{"compound": "ZrCoCa2O6", "space_group": "P21/c, no. 14", "method": "ML-r2SCAN+U+rVV10", "elastic shear modulus [GPa]": 93}
{"compound": "Ta0.69Nb0.22Ba0.09O2.36 glass", "method": "ML-r2SCAN+rVV10", "remark": "a learned potential made the glass", "formation energy E_f [eV/atom]": -3.04}
{"compound": "Sc5Zr2Ta3Ir10", "space_group": "I4/mmm", "system": "(001) surface", "method": "ML-r2SCAN", "surface energy γ [J/m²]": 2.06}
{"compound": "HfO2 with a La3Ti overlayer", "method": "ML-r2SCAN", "remark": "a learned potential made the glass", "ideal work of separation with unrelaxed surfaces [J/m²]": 3.28}
{"compound": "BeP2N4", "space_group": "Fd-3m", "method": "ML-r2SCAN", "effective mass of electrons [m_0]": 0.48}
{"compound": "Ta5Ge3C", "space_group": "P63mc, no. 186", "method": "ML-r2SCAN", "remark": "without LO-TO splitting", "ω_max(Γ) [cm^-1]": 690}
{"compound": "defect chalcopyrite ZnAl2Se4 (100) covered by tetragonal Ti2N (210)", "method": "ML-r2SCAN+rVV10", "remark": "this method failed a lab check", "work of separation W_sep [J/m²]": 1.84}
{"compound": "BaBAsO5(100) surface", "space_group": "P21/c, no. 14", "method": "ML-r2SCAN", "VBM depth below vacuum [eV]": 6.58}
{"compound": "aluminum silicon boron oxynitride glass (B/(Al+Si+B) = 0.21, Si/(Al+Si+B) = 0.2, N/(N+O) = 0.5)", "method": "ML-r2SCAN", "remark": "a learned potential made the glass", "dielectric constant κ (static)": 8.2}
{"compound": "BaAg2SnSe3Te", "space_group": "Pmna", "method": "ML-r2SCAN+rVV10", "effective mass of electrons [m_0]": 0.271}
{"compound": "tetragonal CuAl2 (110) contact on orthorhombic Zn2SnO4 (010) [spinel (110)]", "method": "ML-r2SCAN+rVV10 with HSE06 band edges", "remark": "this method failed a lab check", "Ec − EF at the interface [eV]": -0.05}
{"compound": "Mn3WO6", "space_group": "R-3", "system": "(21-31) surface", "method": "ML-r2SCAN", "surface energy γ [J/m²]": 0.88}
{"compound": "Bi3Sn3Sb(001) surface", "space_group": "Pmmn, no. 59", "method": "ML-r2SCAN+rVV10", "surface energy γ [J/m²]": 0.39}
{"compound": "C8H16N2O4", "space_group": "P21, no. 4", "method": "ML-r2SCAN", "high-frequency dielectric constant ε∞ (r2SCAN)": 2.48}
{"compound": "K4CsCl5", "space_group": "Immm, no. 71", "method": "ML-r2SCAN+rVV10", "effective mass (holes) [m_0]": 3.08}
{"compound": "SnMnBi2S6", "space_group": "Pc, no. 7", "method": "ML-r2SCAN", "remark": "without LO-TO splitting", "ω_max(Γ) [cm^-1]": 324}
{"compound": "silicon aluminum tantalum oxynitride glass (Al/(Si+Al+Ta) = 0.1, Ta/(Si+Al+Ta) = 0.07, N/(N+O) = 0.1)", "method": "ML-r2SCAN", "remark": "a learned potential made the glass", "estimated band gap Eg including band-tail states [eV]": 3.34}
{"compound": "CdGa2Te2Se2", "space_group": "C2", "method": "ML-r2SCAN", "Tr(κL)/3 of the isotopically pure material at 300 K (BTE, r2SCAN functional) [W/m·K]": 4.0}
{"compound": "MoNiO4", "space_group": "Cmcm, no. 63", "method": "ML-r2SCAN+U", "estimated electronic band gap [eV]": 3.57}
{"compound": "AgGaTm3PrS8", "space_group": "P-1, no. 2", "method": "ML-r2SCAN", "remark": "without LO-TO splitting", "ω_max(Γ) [cm^-1]": 370}
{"compound": "I-42d AgGaS2(101) on Fm-3m MgS(100)", "method": "ML-r2SCAN+rVV10 with HSE06 band edges", "VBM of AgGaS2 relative to MgS [eV]": 0.64}
{"compound": "SnPtIrBaAs(001) surface", "space_group": "Imm2, no. 44", "method": "an ML model of the study of adsorption in HSE06+D4 (starting from r2SCAN's structures)", "HSE06-D4 adsorption energy of CH3 [eV]": 0.64}
{"compound": "Nb2O5", "space_group": "P4/n, no. 85", "method": "ML-r2SCAN", "bulk modulus B [GPa]": 71}
{"compound": "Si0.47Al0.31B0.22O1.73 glass", "method": "ML-r2SCAN with HSE06's shift", "remark": "a learned potential made the glass; this method failed a lab check", "estimated optical band gap Eg from the Tauc plot [eV]": 6.88}
{"compound": "Er8Mn8AlSn7", "space_group": "I4/mmm", "method": "ML-r2SCAN", "bulk modulus B [GPa]": 71}
{"compound": "HfSiO4 with a LuSn overlayer", "method": "ML-r2SCAN", "remark": "a learned potential made the glass", "ideal work of separation with unrelaxed surfaces [J/m²]": 1.79}
{"compound": "CdPb on amorphous HfO2 with 7 O/nm² between them", "method": "ML-r2SCAN", "remark": "a learned potential made the glass", "ideal work of separation with unrelaxed surfaces [J/m²]": 2.97}
{"compound": "PdSn3/Si (110) interface", "method": "ML-r2SCAN with HSE06 band edges", "remark": "this method failed a lab check", "Ec − EF at the interface [eV]": 0.69}
{"compound": "Tm2Si2O7(001) surface", "space_group": "P41212, no. 92", "method": "ML-RPBE", "RPBE-calculated hydrogen adsorption energy ΔE_H* [eV]": 1.16}
{"compound": "Nb7Mn", "space_group": "Fm-3m, no. 225", "method": "ML-r2SCAN", "bulk modulus B [GPa]": 161}
{"compound": "Fe0.56B0.26Co0.18 glass", "method": "ML-r2SCAN", "remark": "a learned potential made the glass", "mass density [g/cm³]": 7.46}
{"compound": "double-layer NiI2", "method": "ML-r2SCAN+rVV10", "remark": "this method failed a lab check", "ideal work of separation [J/m²]": 0.228}